formula & symmetry & case & method & ionization potential [eV] \\
\hline
ZnGeH6 (2-1-112) & R-3 & from the bulk band edges & ML-HSE & 7.38 \\
BeSnAs2 (100) & Pna2_1 & from the bulk band edges & ML-HSE & 5.13 \\